# Learned estimates of DFT results for materials that may not exist (not calculations)

[ML-r2SCAN+rVV10 with HSE06 band edges] ordered MoTe0.5S1.5 (space group P3m1, #156), vacancy on the Mo sublattice (V_Mo), in the growth that favours it most (remark: further charges may be stable): midgap formation energy = 3.68 eV
[ML-r2SCAN with HSE06 band edges] YScO3 (space group P6_3cm, #185), H interstitial defect (H_i), in the growth that favours it most (remark: further charges may be stable): midgap formation energy = 0.65 eV
[ML-r2SCAN with HSE06 band edges] BiTi2O6 (space group P-1, #2), Ti on the Bi site (Ti_Bi), in the growth that favours it most (remark: further charges may be stable): midgap formation energy = 1.14 eV
[an ML model of the study of a defect (r2SCAN, against HSE06's band edges)] PtSi64 (space group R-3m, #166), Cu interstitial defect (Cu_i) (remark: further charges may be stable): defect formation energy E_f (E_F at midgap, most favorable chemical potentials) = 1.24 eV
[an ML model of the study of a defect (r2SCAN+rVV10, against HSE06's band edges)] LaGaWO6 (space group P2_1/m, #11), Li interstitial defect (Li_i) (remark: further charges may be stable): defect formation energy E_f (E_F at midgap, most favorable chemical potentials) = -0.46 eV
[ML-r2SCAN with HSE06 band edges] InAsO3 (space group P6_3/mmc, #194), interstitial O (O_i), in the growth that favours it most (remark: further charges may be stable): midgap formation energy = 1.79 eV
[an ML model of the study of a defect (r2SCAN, against HSE06's band edges, with one trapped carrier's self-interaction removed)] SiC (space group P6_3mc, #186), P-for-Si substitution (P_Si) (remark: further charges may be stable): defect formation energy E_f (E_F at midgap, most favorable chemical potentials) = 0.05 eV
[ML-r2SCAN with HSE06 band edges] CsSm(CO3)2 (space group C2/c), Mg incorporated on the Sm sublattice, under the most favorable growth conditions for the defect (remark: further charges may be stable): midgap formation energy = 0.30 eV
[ML-r2SCAN+rVV10 with HSE06 band edges] SrIn2Se4 (space group Fddd, #70), Zr-for-In substitution (Zr_In), in the growth that favours it most (remark: further charges may be stable): midgap formation energy = 0.74 eV
[ML-r2SCAN+rVV10 with HSE06 band edges] KCdSb (space group P4/nmm, #129), O-for-Sb substitution (O_Sb), in the growth that favours it most (remark: further charges may be stable): midgap formation energy = 1.74 eV
[ML-r2SCAN with HSE06 band edges] AgCuCdSiS4 (space group I-4, #82), Li-for-Cd substitution (Li_Cd), in the growth that favours it most (remark: further charges may be stable): midgap formation energy = -0.02 eV
[ML-r2SCAN with HSE06 band edges] YSc3O6 (space group Ia-3), Pm on Y's site, in the growth that favours it most (remark: further charges may be stable): midgap formation energy = 0.41 eV
[ML-r2SCAN+rVV10 with HSE06 band edges] Sr3As4 (space group Fdd2), Si on As's site, in the growth that favours it most (remark: further charges may be stable): midgap formation energy = 1.61 eV
[ML-r2SCAN with HSE06 band edges] Ca2Ti3O8 (space group C2/m), Eu on Ca's site, in the growth that favours it most (remark: further charges may be stable): midgap formation energy = -0.78 eV
[ML-r2SCAN with HSE06 band edges] K5ScO4 (space group Immm), K vacancy, in the growth that favours it most (remark: further charges may be stable): midgap formation energy = 0.31 eV
[ML-r2SCAN with HSE06 band edges] ZrP2O6 (space group P4_2/m, #84), N-for-O substitution (N_O), in the growth that favours it most (remark: further charges may be stable): midgap formation energy = 1.39 eV
[ML-r2SCAN+rVV10 with HSE06 band edges] Zn2Ga4Se5S3 (space group Cm, #8), Si-for-Ga substitution (Si_Ga), in the growth that favours it most (remark: further charges may be stable): midgap formation energy = 0.48 eV
[an ML model of the study of a defect (r2SCAN+rVV10, against HSE06's band edges, with one trapped carrier's self-interaction removed)] Ca3BiI3 (space group P2_1/m, #11), H interstitial defect (H_i) (remark: further charges may be stable): defect formation energy E_f (E_F at midgap, most favorable chemical potentials) = 1.22 eV
[ML-r2SCAN+rVV10 with HSE06 band edges] AgInTeSe (space group Cc, #9), H interstitial defect (H_i), in the growth that favours it most (remark: further charges may be stable): midgap formation energy = 1.44 eV
[an ML model of the study of a defect (r2SCAN, against HSE06's band edges)] MgBeSi2P4 (space group I-4, #82), Rh-for-Si substitution (Rh_Si) (remark: further charges may be stable): defect formation energy E_f (E_F at midgap, most favorable chemical potentials) = 2.68 eV
[ML-r2SCAN with HSE06 band edges] SiO2 (space group P3_221, #154), H interstitial defect (H_i), in the growth that favours it most (remark: further charges may be stable): midgap formation energy = 1.90 eV
[ML-r2SCAN with HSE06 band edges] Ba3Sc4O9 (space group R-3m, #166), La-for-Ba substitution (La_Ba), in the growth that favours it most (remark: further charges may be stable): midgap formation energy = -1.03 eV
[ML-r2SCAN with HSE06 band edges] NbAlSiO6 (space group I-4m2, #119), F-for-O substitution (F_O), in the growth that favours it most (remark: further charges may be stable): midgap formation energy = -0.57 eV
[an ML model of the study of a defect (r2SCAN, against HSE06's band edges)] 2H beta-CuSCN, P-for-S substitution (P_S) (remark: further charges may be stable): defect formation energy E_f (E_F at midgap, most favorable chemical potentials) = 1.09 eV
[ML-r2SCAN with HSE06 band edges] AgNiSbS3 (space group P2_12_12_1, #19), Al-for-Ni substitution (Al_Ni), in the growth that favours it most (remark: further charges may be stable): midgap formation energy = 1.14 eV
[an ML model of the study of a defect (r2SCAN+rVV10, against HSE06's band edges)] CuGaGeSiP4 (space group I-4, #82), Be interstitial defect (Be_i) (remark: further charges may be stable): defect formation energy E_f (E_F at midgap, most favorable chemical potentials) = 2.60 eV
[ML-r2SCAN with HSE06 band edges] AgCu2SbS4 (space group I-42m, #121), N-for-S substitution (N_S), in the growth that favours it most (remark: further charges may be stable): midgap formation energy = 3.44 eV
[ML-r2SCAN with HSE06 band edges] BaIn2O4 (space group P2_1/m, #11), K-for-Ba substitution (K_Ba), in the growth that favours it most (remark: further charges may be stable): midgap formation energy = 0.49 eV
[an ML model of the study of a defect (r2SCAN+rVV10, against HSE06's band edges)] HgS (space group P3_221, #154), Cu-for-Hg substitution (Cu_Hg) (remark: further charges may be stable): defect formation energy E_f (E_F at midgap, most favorable chemical potentials) = 0.56 eV
[ML-r2SCAN with HSE06 band edges] Ra3CaTa2O9 (space group P-3m1), interstitial Ta, in the growth that favours it most (remark: further charges may be stable): midgap formation energy = -0.06 eV
[an ML model of the study of a defect (r2SCAN+rVV10, against HSE06's band edges)] Zn3Fe2SiS8 (space group Aem2, #39), Cr-for-Zn substitution (Cr_Zn) (remark: further charges may be stable): defect formation energy E_f (E_F at midgap, most favorable chemical potentials) = 0.97 eV
[ML-r2SCAN+rVV10 with HSE06 band edges] NaSmS2 (space group R-3m), Sm on Na's site, in the growth that favours it most (remark: further charges may be stable): midgap formation energy = -1.97 eV